Estimated by a model fitted to DFT

When vacancy-assisted diffusion of substitutional I on C sites in 4H-SiC (singly negative) is calculated with ML-estimated r²SCAN, the migration barrier is 4.22 eV. We ran surrogate HSE06 on the La_{Ga}-N_{O} associate in β-Ga₂O₃ (remark: shallow levels aren't counted) and found that its transition level above valence band (0/-1) is 2.45 eV. We ran ML-HSE06 on the Ga_{Al}-Alᵢ associate in wurtzite AlN (remark: shallow levels aren't counted) and found that its transition level above valence band (+1/-1) is 5.02 eV. When Tiᵢ diffusion in zincblende CdTe (doubly positive) is calculated with ML-estimated r²SCAN, the migration barrier is 1.01 eV. When P on Se's site next to Te on Se's site in 2H-WSe2 (space group P63/mmc) is calculated with ML-estimated HSE06 (remark: shallow levels aren't counted), the transition level above valence band (0/-1) is 0.17 eV. We ran estimated HSE06 on the As_{Ge}-Te_{Ge} associate in Ge-I and found that its binding energy (positive if they attract) (As_Ge(+1) + Te_Ge(+2) + 2 e⁻ → As_Ge–Te_Ge(+1)) is 0.29 eV. When the Sb_{Zr}-Hᵢ associate in monoclinic ZrO₂ (space group P2₁/c, No. 14) is calculated with surrogate HSE06, the binding energy (positive if they attract) (Sb_Zr(+1) + H_i(+1) → Sb_Zr–H_i(+2)) is -0.08 eV. We ran surrogate r²SCAN on Heᵢ diffusion in fcc Pt and found that its migration barrier is 0.56 eV. When the Sn_{Ga}-Ta_{Ga} associate in hexagonal GaN is calculated with surrogate HSE06, the binding energy (positive if they attract) (Sn_Ga(+1) + Ta_Ga(0) → Sn_Ga–Ta_Ga(+1)) is 0.15 eV. When the Fe_{Al}-Ge_{Al} associate in theta-Al₂O₃ (space group C2/m, No. 12) is calculated with ML-predicted HSE06, the binding energy (positive if they attract) (between neutral defects) is 2.23 eV. We ran ML-predicted r²SCAN on Cuᵢ diffusion in polar orthorhombic HfO₂ (net charge 0) and found that its migration barrier is 1.25 eV. When the V_{Ga}-Niᵢ associate in zincblende GaP is calculated with surrogate HSE06 (remark: shallow levels aren't counted), the transition level above valence band (-1/-2) is 1.26 eV.